These calculated values have been blurred a little, so none is exact

cadmium telluride [F-43m, #216], Mg–vacancy pair moving on the Cd sublattice, zinc-blende, -2 charge state | approximate HSE | migration barrier (in all three dimensions): 1.05 eV
monoclinic ZrO2 [P21/c], Si on Zr's site next to a vacancy of O | approximate HSE | transition level above valence band (0/-1): 4.09 eV
diamond (carbon), divacancy (V2) (Vac_C–Vac_C) | approximate HSE | binding energy (positive if they attract) (v_C(-1) + v_C(-1) → v_C–v_C(-2)): 2.63 eV
HfO2 [Pca21], Ar migration by the interstitial mechanism, polar orthorhombic, charge 0 | approximate HSE | migration barrier (along [1 0 0]): 1.81 eV
tin dioxide [P42/mnm, #136], C–vacancy pair moving on the O sublattice, rutile, neutral, unpaired electrons: 2 | approximate r²SCAN (remark: At the lowest form or the saddle a carrier is only weakly bound, and spreads over much of the supercell) | migration barrier (along [0 0 1]): 2.56 eV
hexagonal lanthanum oxide, complex formed by F at the O position and Sr at the La position (F_O–Sr_La) | approximate HSE | transition level above valence band (+1/0): 0.29 eV
BN [F-43m], O on N's site | approximate HSE | transition level above valence band (+1/-1): 5.63 eV
sapphire (alumina), complex formed by La at the Al position and H in an interstitial position (La_Al–H_i) | approximate HSE | transition level above valence band (+2/+1): 0.59 eV
wurtzite aluminum nitride [P63mc, #186], complex formed by O at the N position and Sc at the Al position (O_N–Sc_Al) | approximate HSE | binding energy (positive if they attract) (O_N(-1) + Sc_Al(0) → O_N–Sc_Al(-1)): 0.75 eV
zinc-blende SiGe [F-43m, #216], complex formed by Sb at the Si position and O in an interstitial position (Sb_Si–O_i), ordered alloy structure | approximate HSE | binding energy (positive if they attract) (between neutral defects): 0.08 eV
wurtzite GaN [P63mc], As on N's site next to Ca on Ga's site | approximate HSE (remark: As_N–Ca_Ga can rearrange into a lower defect) | binding energy (positive if they attract) (As_N(0) + Ca_Ga(0) → As_N–Ca_Ga(0)): 0.74 eV
ZB gallium arsenide, complex formed by a Ga vacancy defect and H in an interstitial position (Vac_Ga–H_i) | approximate HSE (remark: v_Ga–H_i can rearrange into a lower defect; v_Ga can rearrange into a lower defect) | binding energy (positive if they attract) (Fermi level at the valence band's top): 1.49 eV
Ga2O3 [C2/m], S migration by the vacancy mechanism, β-phase, on O's site, paired with a vacancy of O, charge +2 | approximate r²SCAN | migration barrier (along [0 1 0]): 2.16 eV
diamond cubic silicon, complex formed by As at a substitutional site and F in an interstitial position (As_Si–F_i) | approximate HSE | binding energy (positive if they attract) (Fermi level at mid-gap): 0.38 eV
IGZO [P2/m, #10], complex formed by Al at the Ga position and Zn on the Ga site (Al_Ga–Zn_Ga), ordered alloy structure | approximate HSE | binding energy (positive if they attract) (between neutral defects): 0.14 eV
beta-Si3N4 [P63/m], C on Si's site next to interstitial O | approximate HSE (remark: C_Si–O_i(0) can rearrange into a lower defect; C_Si–O_i can rearrange into a lower defect) | binding energy (positive if they attract) (C_Si(0) + O_i(0) → C_Si–O_i(0)): 1.55 eV
magnesium oxide [Fm-3m, #225], migration of the F interstitial, rock-salt, +1 charge state | approximate r²SCAN (remark: At the highest saddle the closed shell isn't the lowest electronic state) | migration barrier (in all three dimensions): 2.79 eV
4H-silicon carbide, complex formed by Mg at the Si position and a native C interstitial (Mg_Si–C_i) | approximate HSE (remark: Mg_Si–C_i can rearrange into a lower defect) | binding energy (positive if they attract) (between neutral defects): 3.55 eV
α-quartz silica, complex formed by Ga at the Si position and Hf at the Si position (Ga_Si–Hf_Si) | approximate HSE (remark: Ga_Si–Hf_Si(+1) has rearranged away from the named sites; the host may rearrange around Ga_Si–Hf_Si(+1)) | binding energy (positive if they attract) (Fermi level at the valence band's top): 0.2 eV
ceria (CeO2) [Fm-3m, #225], complex formed by Sc at the Ce position and an O vacancy defect (Sc_Ce–Vac_O) | approximate HSE (remark: a lower state of Sc_Ce–v_O(0) may be missing) | transition level below conduction band (+1/0): 0.6 eV
ZB indium phosphide, complex formed by Se at the P position and H in an interstitial position (Se_P–H_i) | approximate HSE | binding energy (positive if they attract) (between neutral defects): 0.45 eV
zircon-type ZrSiO4, complex formed by F at the O position and P at the Si position (F_O–P_Si) | approximate HSE (remark: some electrons of F_O–P_Si(-4) may be the host's own; the host may rearrange around F_O(-1); some electrons of P_Si(-3) may be the host's own) | binding energy (positive if they attract) (F_O(-1) + P_Si(-3) → F_O–P_Si(-4)): 1.39 eV
diamond-cubic germanium, complex formed by Ga at a substitutional site and S at a substitutional site (Ga_Ge–S_Ge) | approximate HSE | transition level above valence band (+1/0): 0.93 eV
rhombohedral lanthanum aluminate [R-3c, #167], complex formed by N at the O position and a La vacancy defect (N_O–Vac_La) | approximate HSE | binding energy (positive if they attract) (N_O(-1) + v_La(-3) → N_O–v_La(-4)): -0.42 eV
nickel [Fm-3m, #225], Mn–vacancy pair moving on the Ni sublattice, fcc | approximate r²SCAN | migration barrier (in all three dimensions): 0.67 eV
germanium dioxide [P42/mnm, #136], migration of the C interstitial, rutile, +4 charge state | approximate r²SCAN | migration barrier (along [0 0 1]): 1.82 eV
HZO [Pc, #7], complex formed by Ga at the Hf position and Ga at the Hf position (Ga_Hf–Ga_Hf), ordered alloy structure | approximate HSE (remark: the host may rearrange around Ga_Hf–Ga_Hf(+1); a lower state of Ga_Hf–Ga_Hf(+1) may be missing; the host may rearrange around Ga_Hf(+1)) | binding energy (positive if they attract) (Ga_Hf(0) + Ga_Hf(+1) → Ga_Hf–Ga_Hf(+1)): 1.97 eV
indium oxide [Ia-3, #206], Mg–vacancy pair moving on the In sublattice, bixbyite, -4 charge state | approximate HSE (remark: The guest and the vacancy have formal charges of one sign, so they may repel, and be kept together only by the definition) | migration barrier (in all three dimensions): 1.56 eV
hafnon (hafnium silicate), Hf vacancy defect (Vac_Hf) | approximate HSE (remark: v_Hf(-4) may not be converged) | transition level above valence band (-2/-4): 2.41 eV
rutile titanium dioxide, complex formed by Nb at the Ti position and H in an interstitial position (Nb_Ti–H_i) | approximate HSE (remark: sensitive to the host's soft mode) | binding energy (positive if they attract) (between neutral defects): -0.64 eV
wurtzite zinc oxide, complex formed by Na at the Zn position and Li in an interstitial position (Na_Zn–Li_i) | approximate HSE (remark: a level of Na_Zn may be missing) | binding energy (positive if they attract) (Na_Zn(-1) + Li_i(+1) → Na_Zn–Li_i(0)): 0.25 eV